Properties predicted by machine learning

orthorhombic Cr3C2(001) on a cubic PbSe(111) substrate
functional: ML-r2SCAN+rVV10 with HSE06 band edges
remark: this method failed a lab check
electron barrier: -0.5 eV

hexagonal Mg(0001) on an orthorhombic Y3GaO6(110) substrate
functional: ML-r2SCAN+rVV10 with HSE06 band edges
remark: this method failed a lab check
electron barrier: 1.3 eV

Pnma Co2Si(001) on Fm-3m MgO(100), fit 2
functional: ML-r2SCAN+rVV10 with HSE06 band edges
remark: this method failed a lab check
electron barrier: 3.6 eV

C2/m CuAl(001) on Fm-3m NaCl(100)
functional: ML-r2SCAN+rVV10 with HSE06 band edges
remark: this method failed a lab check
electron barrier: 2.3 eV

cubic Co2MnSi(110) on a hexagonal AlN(11-20) substrate
functional: ML-r2SCAN+rVV10 with HSE06 band edges
remark: this method failed a lab check
electron barrier: 2.9 eV

trigonal Sb2Te(0001) on a tetragonal Pb2ZrTiO6(100) [perovskite (110)] substrate
functional: ML-r2SCAN+rVV10 with HSE06 band edges
remark: this method failed a lab check
electron barrier: 1.4 eV

Pm-3m ErMg(110) on R-3m Bi2Te2S(0001)
functional: ML-r2SCAN+rVV10 with HSE06 band edges
remark: this method failed a lab check; 4f levels left out
electron barrier: -0.7 eV

orthorhombic W2C(101) on an orthorhombic MoO3(100) substrate
functional: ML-r2SCAN+rVV10 with HSE06 band edges
remark: this method failed a lab check
electron barrier: 0.2 eV

orthorhombic V2B3(010) on a cubic CsF(100) substrate, fit 2
functional: ML-r2SCAN+rVV10 with HSE06 band edges
remark: this method failed a lab check
electron barrier: 0.6 eV

hexagonal V2GaC(0001) on a rhombohedral AgScO2(0001) substrate, fit 2
functional: ML-r2SCAN+rVV10 with HSE06 band edges
remark: this method failed a lab check
electron barrier: 2.7 eV

hexagonal ScB2(0001) on a hexagonal GaN(10-10) substrate, fit 2
functional: ML-r2SCAN+rVV10 with HSE06 band edges
remark: this method failed a lab check
electron barrier: 0.7 eV

Pnma Cr3C(011) on I-42d CuGaS2(110)
functional: ML-r2SCAN+rVV10 with HSE06 band edges
remark: this method failed a lab check
electron barrier: 0.8 eV

cubic TiN(100) on an orthorhombic InPO4(112) substrate
functional: ML-r2SCAN+rVV10 with HSE06 band edges
remark: this method failed a lab check
electron barrier: 1.0 eV

hexagonal LaCu2(10-10) on a tetragonal PrOCl(001) substrate
functional: ML-r2SCAN+rVV10 with HSE06 band edges
remark: this method failed a lab check; 4f levels left out
electron barrier: 1.5 eV

I41/amd Mo2N(001) on Pnma GdGaO3(110)
functional: ML-r2SCAN+rVV10 with HSE06 band edges
remark: this method failed a lab check; 4f levels left out
electron barrier: 2.0 eV

P63/mmc Zr(10-10) on R-3m B6P(0001), fit 3
functional: ML-r2SCAN+rVV10 with HSE06 band edges
remark: this method failed a lab check
electron barrier: 0.9 eV